Q: What does ML-DFT-r2SCAN give for Ni5Zn4Al (P4/mmm) (remark: probably metallic, and in good metals electrons carry most of the heat)?
A: The κ$_{min}$ is 1.19 W/mK.